ML estimates for known or invented materials (not calculations):

ML-r2SCAN+rVV10 run on Na3Te2 in P-421m finished: rigidity modulus = 8.6 GPa